# ML estimates for real and hypothetical materials

Task: estimate the ML-r²SCAN + SOC result for orthorhombic Cs₂ZnTe₂ [Ibam].
Answer: k-linear conduction-band spin-splitting coefficient 0.000 eV Å

Q: What does ML-r²SCAN + SOC give for CdGaCu3Te3Se [C2]?
A: The k-linear conduction-band spin-splitting coefficient is 0.478 eV Å.